According to ML-DFT (r2SCAN), Zr2TaGe2Mo (space group #99) has a resistivity times mean free path along worst axis of 26.5 ×10⁻¹⁶ Ω m².
At the ML-DFT (r2SCAN) level, BaCo3Sn2 (space group #194) shows a resistivity times mean free path along worst axis of 93 ×10⁻¹⁶ Ω m².
According to ML-DFT (r2SCAN), CoSPt2 (space group #123) has a resistivity times mean free path along worst axis of 34.8 ×10⁻¹⁶ Ω m².
At the ML-DFT (r2SCAN) level, Mg2TiPd4Ge (space group #123) shows a resistivity times mean free path along worst axis of 14.2 ×10⁻¹⁶ Ω m².
At the ML-DFT (r2SCAN) level, Hf2Nb16InPdW (space group C2/m) shows a resistivity times mean free path along worst axis of 14.5 ×10⁻¹⁶ Ω m².
At the ML-DFT (r2SCAN) level, Sc4Au2ZnN (space group #15) shows a resistivity times mean free path along worst axis of 29.5 ×10⁻¹⁶ Ω m².
According to ML-r2SCAN+U+rVV10, NaMn5Br12 (space group #12) has a resistivity times mean free path along worst axis of 250 ×10⁻¹⁶ Ω m².
At the ML-DFT (r2SCAN) level, CaAl2V6ZnW10 (space group #10) shows a resistivity times mean free path along worst axis of 57 ×10⁻¹⁶ Ω m².
At the ML-DFT (r2SCAN) level, ZrMnPt5 (space group #186) shows a resistivity times mean free path along worst axis of 21.4 ×10⁻¹⁶ Ω m².
According to ML-DFT (r2SCAN), Sc3Al6Zn2IrAu12 (space group #6) has a resistivity times mean free path along worst axis of 28.3 ×10⁻¹⁶ Ω m².
At the ML-DFT (r2SCAN) level, tetragonal antiperovskite Cr3AsN shows a resistivity times mean free path along worst axis of 20.9 ×10⁻¹⁶ Ω m².
According to ML-DFT (r2SCAN), MnFe5Al2 (space group #115) has a resistivity times mean free path along worst axis of 13.2 ×10⁻¹⁶ Ω m².
According to ML-DFT (r2SCAN), AlAu2Zn2 (space group #59) has a resistivity times mean free path along worst axis of 14.3 ×10⁻¹⁶ Ω m².
According to ML-DFT (r2SCAN), La4Mg3Sc8Rh (space group #25) has a resistivity times mean free path along worst axis of 51 ×10⁻¹⁶ Ω m².
According to ML-DFT (r2SCAN), Ga6CoAg2 (space group Amm2) has a resistivity times mean free path along worst axis of 26.6 ×10⁻¹⁶ Ω m².
According to ML-DFT (r2SCAN), BaSr2Cu2Ge8Au (space group R-3m) has a resistivity times mean free path along worst axis of 69 ×10⁻¹⁶ Ω m².